Surrogate-model predictions

P4/mbm V3B2(100)/Cmcm Hf3AlN(021) stack by surrogate r²SCAN+rVV10 => work of separation 4.9 J/m²
Im-3m V(100)/Pm-3m BaNbO3(100) stack by surrogate r²SCAN+rVV10 => work of separation 4.2 J/m²
I41/a BaWO4(101)/Cmcm NaAlF4(010) stack by surrogate r²SCAN+rVV10 => work of separation 0.6 J/m²
Be(0001) on Sc2O3(110) (bixbyite structure) by surrogate r²SCAN+rVV10 (remark: this method failed a lab check: a work of adhesion's change between two substrates) => work of separation 1.4 J/m²
Cd(0001) on NaCl(110) (rock salt structure) by surrogate r²SCAN+rVV10 (remark: this method failed a lab check: a work of adhesion's change between two substrates) => work of separation 0.3 J/m²
Fd-3m La2Sn2O7(100)/I41/amd TiO2(112) stack by surrogate r²SCAN+rVV10 => work of separation 1.5 J/m²
P-3m1 CaMg2N2(10-11) on Ibam Ba2ZnSb2(010) by surrogate r²SCAN+rVV10 => work of separation 0.5 J/m²
Pmmn RuB2(001) on Pm-3n V3Ge(100) by surrogate r²SCAN+rVV10 => work of separation 5.3 J/m²
Pnma Ni2Si(100)/Pnma Ca3SiO(100) stack by surrogate r²SCAN+rVV10 (remark: this method failed a lab check: work of separation) => work of separation 2.2 J/m²
P-3m1 ThCu2P2(0001)/R-3m TlBiTe2(01-12) stack by surrogate r²SCAN+rVV10 => work of separation 0.6 J/m²
Pnma TiSi(110)/Pm-3m CsBr(110) stack by surrogate r²SCAN+rVV10 (remark: this method failed a lab check: work of separation) => work of separation 0.6 J/m²
Ce(111) on HfSi2(111) (C49 structure) by surrogate r²SCAN+rVV10 (remark: this method has passed no lab check, and failed one on pairs that react) => work of separation 3.1 J/m²
Pm-3m ScPd3(111)/Pm-3m HoRh(111) stack by surrogate r²SCAN+rVV10 => work of separation 3.2 J/m²
P-62m TaN(10-11)/Pm-3m ScPt(110) stack by surrogate r²SCAN+rVV10 => work of separation 3 J/m²
Fm-3m NdSb(100)/P4/mmm CuAu(001) stack by surrogate r²SCAN+rVV10 => work of separation 2 J/m²
Pnma Sb2S3(100)/Fm-3m LaN(100) stack by surrogate r²SCAN+rVV10 => work of separation 0.7 J/m²